ML-DFT (r2SCAN) predicts that a neutral missing Br atom in rhombohedral Ca$_{2}$PBr [R-3m] (Br-rich chemical potentials) has a formation energy E$_{f}$ of 4.27 eV.
ML-DFT (r2SCAN) predicts that a neutral missing Sc atom in cubic ScGa [Pm-3m] (Sc-rich chemical potentials) has a formation energy E$_{f}$ of 0.98 eV.